Rough figures, taken from calculations and perturbed at random.

Note on Zn on In's site next to a vacancy of In in zinc-blende InP (F-43m) (remark: Zn_In–v_In(0) can rearrange into a lower defect; the host may rearrange around Zn_In–v_In(0); Zn_In–v_In can rearrange into a lower defect; v_In(0) can rearrange into a lower defect; the host may rearrange around v_In(0); v_In can rearrange into a lower defect): E<sub>b</sub> (neutral pair from neutral constituents, positive if bound) with approximate HSE06 hybrid DFT is 1.89 eV.
Going by approximate HSE06 hybrid DFT, the E<sub>b</sub> (neutral pair from neutral constituents, positive if bound) for a nearest-neighbor F<sub>O</sub>–F<sub>O</sub> pair in β-gallium(III) oxide should be -0.38 eV.
The table lists the approximate HSE06 hybrid DFT E<sub>b</sub> (neutral pair from neutral constituents, positive if bound) for Cl on S's site next to a vacancy of Mo in 2H-MoS2 (P63/mmc) as about 2.31 eV.
Here the E<sub>b</sub> (neutral pair from neutral constituents, positive if bound) for a nearest-neighbor Ge<sub>Y</sub>–Zr<sub>Y</sub> pair in bixbyite yttria is given by approximate HSE06 hybrid DFT as about 2.53 eV.
This section concerns a nearest-neighbor Ga<sub>Ge</sub>–N<sub>O</sub> pair in rutile germania (P4<sub>2</sub>/mnm, tetragonal), whose E<sub>b</sub> (neutral pair from neutral constituents, positive if bound) in approximate HSE06 hybrid DFT is -0.23 eV.
Based on approximate HSE06 hybrid DFT, the E<sub>b</sub> (neutral pair from neutral constituents, positive if bound) for a nearest-neighbor Al<sub>Ga</sub>–S<sub>N</sub> pair in gallium(III) nitride is estimated at -0.6 eV.
With exchange and correlation described by approximate HSE06 hybrid DFT, the E<sub>b</sub> (neutral pair from neutral constituents, positive if bound) for Al on B's site next to C on N's site in h-BN (P63/mmc) is -0.1 eV.
The short answer is that the approximate HSE06 hybrid DFT E<sub>b</sub> (neutral pair from neutral constituents, positive if bound) for a nearest-neighbor P<sub>Si</sub>–F<sub>i</sub> pair in 4H-silicon carbide is about 3.2 eV.
Within the approximate HSE06 hybrid DFT approximation, the E<sub>b</sub> (neutral pair from neutral constituents, positive if bound) for a nearest-neighbor C<sub>As</sub>–N<sub>As</sub> pair in gallium(III) arsenide takes the value 0.1 eV.
With approximate HSE06 hybrid DFT, the E<sub>b</sub> (neutral pair from neutral constituents, positive if bound) for a nearest-neighbor Ga<sub>Si</sub>–C<sub>i</sub> pair in 4H-silicon carbide is about 1.94 eV.
For the E<sub>b</sub> (neutral pair from neutral constituents, positive if bound) of N on O's site next to Si on Zr's site in monoclinic ZrO2 (P21/c), approximate HSE06 hybrid DFT yields about 0.7 eV.
Modelling a nearest-neighbor Sc<sub>Hf</sub>–Y<sub>Zr</sub> pair in ordered Hf<sub>0.5</sub>Zr<sub>0.5</sub>O<sub>2</sub> (Pc, monoclinic, long-range-ordered alloy) with approximate HSE06 hybrid DFT, one finds that the E<sub>b</sub> (neutral pair from neutral constituents, positive if bound) is about 0.9 eV.
